# Machine-learning estimates for real and hypothetical materials

[ML-HSE06 with spin–orbit coupling] interface of AlSb₀.₆₈₇₅As₀.₃₁₂₅ with Hg₀.₁₈₇₅Cd₀.₈₁₂₅S₀.₈₁₂₅Te₀.₁₈₇₅ on GaSb(110) (remark: this method failed a lab check): valence-band offset (first layer minus the second layer) = 0.94 eV
[ML-r²SCAN+rVV10] (011) SnC₆P₂H₁₈F₄ surface [P2₁/c, No. 14]: γ_surf = 0.13 J m-2
[ML-r²SCAN+rVV10] CoSi₂ (111)/ML Sb₂Te₃: W_ad (unrelaxed) = 0.66 J m-2
[ML-r²SCAN+rVV10] (010) AgSn₂Te₃ surface [Immm, No. 71]: γ_surf = 0.39 J m-2
[ML-r²SCAN+rVV10] Cd₂AsBr [R3̄m, No. 166]: predicted bandgap energy = 0.74 eV
[ML-HSE06] Sc₃ZrC₂SbHF [P6₃mc, No. 186]: predicted bandgap energy = 0.00 eV
[ML-PBEsol] (113̄) LiFeGe surface [P2₁/m, No. 11]: work function Φ = 3.89 eV
[ML-r²SCAN with HSE06 band edges] MnSi–CdS (0001) interface (remark: this method failed a lab check): Schottky barrier to the conduction band = 0.14 eV
[ML-r²SCAN+rVV10] (110) Cs₂KAmBr₆ surface [Fm3̄m, No. 225]: valence band maximum below the vacuum level = 5.50 eV
[ML-r²SCAN] YScNb₆O₁₂ [C2/m, No. 12]: effective hole mass = 1.50 m₀
[ML-r²SCAN] (210) TiV₃SiS₄ surface [I4/mcm, No. 140]: work function Φ = 5.12 eV
[ML-HSE06] Fe(SeO₄)Sn [I4̄2m, No. 121]: predicted bandgap energy = 2.69 eV
[ML-r²SCAN] Mg₂ZrIr₂Cu [P4/mmm, No. 123]: electron-phonon resistivity at 300 K = 11.0 μΩ cm
[ML-PBEsol] SrZn₂ [P6/mmm, No. 191]: electron-phonon resistivity at 300 K = 18.8 μΩ cm
[ML-r²SCAN] NdZnPO [P4/nmm, No. 129]: optical dielectric constant = 8.3
[ML-r²SCAN] Sc4Ni2AuZn [R-3m]: bare plasma frequency ω_pl = 4.74 eV
[ML-r²SCAN+rVV10] Gd₄Sc₂O₉ [P3̄c1, No. 165]: shear modulus = 64 GPa
[ML-r²SCAN+rVV10] Re (101̄0)/ML InSe: W_ad (unrelaxed) = 4.04 J m-2
[ML-r²SCAN+rVV10] Na₂BaGeTe₄ [I4̄2m, No. 121], temperature: 300: isotropic average of the lattice thermal conductivity tensor at 300 K without isotopic disorder (phonon Boltzmann equation, r2SCAN meta-GGA) = 0.62 W m-1 K-1
[ML-r²SCAN+rVV10] amorphous Mg₀.₈₁La₀.₁₉Ox (remark: a learned potential made the glass): mass density ρ_m = 3.93 g cm⁻³
[ML-r²SCAN+U] CuCrW₂O₈ [C2/c, No. 15] (remark: without LO-TO splitting): highest phonon wavenumber at q = 0 (without LO–TO splitting) = 869 cm^-1
[ML-r²SCAN+rVV10] (102) Be₂PoS surface [I4̄2d, No. 122]: valence band maximum below the vacuum level = 5.47 eV
[ML-r²SCAN] Ba2WO5 [Pnma], (101) surface, from the bulk band edges: valence band maximum below the vacuum level = 4.93 eV
[ML-HSE06] Zn₂AlSbSe₅ [Cmc2₁, No. 36]: predicted bandgap energy = 1.99 eV
[ML-r²SCAN+U] (100) CaFe₃O(PO₄)₃ surface [P2₁/m, No. 11], from the bulk band edges: valence band maximum below the vacuum level = 7.85 eV
[ML-r²SCAN] ZrO₂/crystalline Mo₃Ti interface (remark: a learned potential made the glass; this method failed a lab check): EWF = 3.83 eV
[ML-r²SCAN+rVV10] bilayer of Ta₃GeTe₆ (remark: this method failed a lab check): W_sep = 0.364 J m-2
[ML-r²SCAN] MgAu on CdS(10-10): interface energy per unit area = -0.10 J m-2
[ML-r²SCAN] TbMn₃GeRh [Pm3̄m, No. 221], interchange of one Ge atom and one Tb atom, charge: 0: formation energy of a pair of neighbouring anti-site defects = 2.17 eV
[ML-r²SCAN+rVV10] amorphous Al63Bi23Ti14 oxide (remark: a learned potential made the glass): mass density ρ_m = 4.97 g cm⁻³
[ML-G0W0 with spin-orbit coupling] Zn4GaInAs2Se4 [C2]: predicted bandgap energy = 1.77 eV
[ML-HSE06] NiZn₃O(PO₄)₂ [C2/m, No. 12]: optical dielectric constant = 3.07